ML SnS2 in contact with Rh(100) by ML-r²SCAN+rVV10 with HSE06 band edges (remark: this method failed a lab check) => Ec − EF at the interface 0.68 eV
ML MoSi2N4 in contact with As(01-12) by ML-r²SCAN+rVV10 with HSE06 band edges (remark: this method failed a lab check) => Ec − EF at the interface 0.78 eV
ML GaSe in contact with Ag(111) by ML-r²SCAN+rVV10 with HSE06 band edges (remark: this method failed a lab check) => Ec − EF at the interface 0.59 eV
ML Sb2Te3 in contact with As(0001) by ML-r²SCAN+rVV10 with HSE06 band edges (remark: this method failed a lab check) => Ec − EF at the interface -0.11 eV
monolayer WS2 on Nb2CS2 by ML-r²SCAN+rVV10 with HSE06 band edges (remark: this method failed a lab check) => Ec − EF at the interface 1.76 eV
ML PtTe2 in contact with W(110) by ML-r²SCAN+rVV10 with HSE06 band edges (remark: this method failed a lab check) => Ec − EF at the interface 1.06 eV
ML PbI2 in contact with Y(0001) by ML-r²SCAN+rVV10 with HSE06 band edges (remark: this method failed a lab check) => Ec − EF at the interface 1.20 eV
ML Bi2Te3 in contact with Sc(10-10) by ML-r²SCAN+rVV10 with HSE06 band edges (remark: this method failed a lab check) => Ec − EF at the interface -0.53 eV
monolayer BiOCl on W(111) by ML-r²SCAN+rVV10 with HSE06 band edges (remark: this method failed a lab check) => Ec − EF at the interface -0.55 eV
ML GeSe in contact with Au(100) by ML-r²SCAN+rVV10 with HSE06 band edges (remark: this method failed a lab check) => Ec − EF at the interface 1.00 eV
ML SnSe in contact with Sn(101) by ML-r²SCAN+rVV10 with HSE06 band edges (remark: this method failed a lab check) => Ec − EF at the interface 0.74 eV
ML α-In2Se3 (tetrahedral In down) in contact with Pd(100) by ML-r²SCAN+rVV10 with HSE06 band edges (remark: this method failed a lab check) => Ec − EF at the interface 0.42 eV
ML antimonene in contact with Bi(0001) by ML-r²SCAN+rVV10 with HSE06 band edges (remark: this method failed a lab check) => Ec − EF at the interface 0.56 eV
monolayer SnS2 on Mo(110) by ML-r²SCAN+rVV10 with HSE06 band edges (remark: this method failed a lab check) => Ec − EF at the interface 0.98 eV
ML SnSe2 in contact with Ru(10-11) by ML-r²SCAN+rVV10 with HSE06 band edges (remark: this method failed a lab check) => Ec − EF at the interface 0.37 eV
ML antimonene in contact with Os(0001) by ML-r²SCAN+rVV10 with HSE06 band edges (remark: this method failed a lab check) => Ec − EF at the interface 0.92 eV
ML PdSe2 in contact with Sn(101) by ML-r²SCAN+rVV10 with HSE06 band edges (remark: this method failed a lab check) => Ec − EF at the interface 0.69 eV
ML BiOI in contact with NbN(100) by ML-r²SCAN+rVV10 with HSE06 band edges (remark: this method failed a lab check) => Ec − EF at the interface -0.77 eV
ML GaTe in contact with Rh(100) by ML-r²SCAN+rVV10 with HSE06 band edges (remark: this method failed a lab check) => Ec − EF at the interface 0.90 eV
ML HfSe2 in contact with NiSi2(111) by ML-r²SCAN+rVV10 with HSE06 band edges (remark: this method failed a lab check) => Ec − EF at the interface 0.28 eV
monolayer InSe on Pd(110) by ML-r²SCAN+rVV10 with HSE06 band edges (remark: this method failed a lab check) => Ec − EF at the interface 0.66 eV
ML WSSe (Se side down) in contact with Cu(111) by ML-r²SCAN+rVV10 with HSE06 band edges (remark: this method failed a lab check) => Ec − EF at the interface 0.80 eV
ML BiOCl in contact with CoSi2(111) by ML-r²SCAN+rVV10 with HSE06 band edges (remark: this method failed a lab check) => Ec − EF at the interface 0.24 eV
ML HfSe2 in contact with NbSe2 by ML-r²SCAN+rVV10 with HSE06 band edges (remark: this method failed a lab check) => Ec − EF at the interface 0.88 eV